1. Ba$_6$As$_2$AuF (P2$_1$/c): ML-HSE estimated energy gap 0.00 eV
2. Ca$_2$ThB$_6$Cu$_3$ (R-3m), (0001) surface plane: ML-RPBE RPBE adsorption energy of O -1.77 eV
3. melt-quenched amorphous La$_{0.8}$Al$_{0.2}$O$_x$N$_y$ (N/(N+O) = 0.32): ML-r2SCAN with HSE06's shift (remark: a learned potential made the glass; this method failed a lab check) estimated Tauc-plot optical bandgap 3.09 eV
4. K$_3$NaU$_2$Te$_6$ (C2/m): ML-HSE estimated energy gap 1.76 eV
5. Sm$_4$Ti$_3$O$_{12}$ (R32), (11-20) surface plane: ML-r²SCAN γ$_{surf}$ 1.23 J/m2
6. SrMgRu2O8 (P-3m1), temperature: 300: ML-r²SCAN Tr(κ$_L$)/3 of the isotopically pure material at 300 K (BTE, r2SCAN functional) 1.26 W/(m K)
7. NH$_3$ (ammonia) (P2$_1$3): ML-HSE high-frequency dielectric constant 2.20
8. interface between Ti$_{0.9}$Ta$_{0.1}$O$_{2.05}$ and SiGe: ML-r2SCAN with hybrid band edges (remark: a learned potential made the glass; this method failed a lab check) conduction-band offset ΔE$_c$ (Ti$_{0.9}$Ta$_{0.1}$O$_{2.05}$ relative to SiGe) 0.49 eV
9. Ho$_3$WO$_6$(RhO$_3$) (P6$_3$): ML-r²SCAN low-frequency dielectric constant 17.6
10. cubic calcium sulfide (100)/hexagonal molybdenum ditelluride (0001) heterojunction: ML-r2SCAN+rVV10 with HSE06 band edges valence band lineup (CaS measured from MoTe$_2$) -0.39 eV
11. a-Ni$_{73}$P$_8$Ti$_{10}$Zr$_9$: ML-r²SCAN (remark: a learned potential made the glass; the modulus is about 15% above a fully relaxed glass's) Young's modulus (Y) 124 GPa
12. BiAsSe3 (Pnma), (001) surface, from the bulk band edges: ML-HSE ionisation energy 5.57 eV
13. Mn4Co3Pb7O21 (P-3c1): ML-HSE estimated energy gap 1.42 eV
14. Zn$_6$Co(CN$_2$)$_2$N$_3$ (P2$_1$2$_1$2): ML-r2SCAN and PBEsol+U low-frequency dielectric constant 12.0
15. melt-quenched amorphous Hf$_{0.56}$Sc$_{0.29}$Zr$_{0.15}$O$_{1.855}$: ML-r²SCAN (remark: a learned potential made the glass) total dielectric constant (electronic + ionic) 20.5
16. NaYMgWO6 (P21/c), at 300 K: ML-r2SCAN+U κ$_L$ (isotopically pure) 3.7 W/(m K)
17. La0.5Y0.5GaO3/SrTi0.25Ge0.75O3 on BiSc0.25In0.75O3(001): an ML model of a dielectric-dependent hybrid+SOC (remark: this method failed a lab check) valence band lineup (La$_{0.5}$Y$_{0.5}$GaO$_3$ measured from SrTi$_{0.25}$Ge$_{0.75}$O$_3$) -0.31 eV
18. BaHg2O3 (Immm): ML-r²SCAN formation enthalpy -1.22 eV atom⁻¹
19. a-SiO$_2$/a-HfO$_2$ (oxide layer: 75% Po + 25% Gd): ML-r²SCAN (remark: a learned potential made the glass; this method failed a lab check; the HfO2 is largely crystalline) Vth change -0.795 V
20. Na$_4$BaPd$_3$F$_{12}$ (Im-3), F vacancy diffusion, ion charge: 1, path: the easiest: ML-r2SCAN on a learned potential's paths activation energy for migration 0.46 eV
21. In7AlP8 (F-43m), Ti on Al's site, in the growth that favours it most: ML-r2SCAN+rVV10 with HSE06 band edges (remark: further charges may be stable) defect formation energy E^f for a mid-gap Fermi level 1.32 eV
22. MoTeO6 (P21/c): ML-r²SCAN electronic contribution to the dielectric constant from r2SCAN 5.66
23. Sr$_2$FeAu$_4$Sn$_3$ (P-4m2): ML-r²SCAN Drude plasma frequency 3.41 eV
24. HfTaC$_2$ (R-3m): ML-r²SCAN resistivity ρ at 300 K 16.2 μΩ cm
25. 4H-SiC(0001) covered by Hf$_3$Ge$_2$: ML-r²SCAN specific interface energy γ$_i$ 1.82 J/m2
26. Ba$_2$OTe (P4/nmm): ML-r²SCAN Tr(κ$_L$)/3 of the isotopically pure material at 300 K (BTE, r2SCAN functional) 2.66 W/(m K)
27. NiCO$_3$ (nickel carbonate) (R-3c), (10-10) surface plane, from the bulk band edges: ML-HSE ionisation energy 8.27 eV
28. melt-quenched amorphous As$_{19}$Ge$_6$S$_{58}$Sb$_{17}$: ML-r2SCAN+D3 (remark: a learned potential made the glass) per-atom formation energy -0.16 eV atom⁻¹
29. S$_4$O$_9$ (R-3): ML-r2SCAN+rVV10 Tr(κ$_L$)/3 of the isotopically pure material at 300 K (BTE, r2SCAN functional) 1.02 W/(m K)
30. silica/SnHf interface: ML-r²SCAN (remark: a learned potential made the glass) work of adhesion W$_{ad}$ for rigid separation 0.38 J/m2
31. YGe$_{36}$Pt$_{14}$Au$_6$ (R3m), Ge–Pt antisite pair, charge: 0: ML-r²SCAN antisite pair formation energy (nearby sites) 0.96 eV
32. a-SiO$_2$/a-HfO$_2$ (oxide layer: 50% Be + 50% W): ML-r²SCAN (remark: a learned potential made the glass; this method failed a lab check; the HfO2 is largely crystalline) Vth change 0.010 V